# Neural-network predictions for possibly hypothetical materials (not simulated directly)

ML-DFT-HSE06 predicts that TaHf₁₂Sr₄TlO₃₂ (P1, No. 1) has an estimated band gap of 4.4 eV.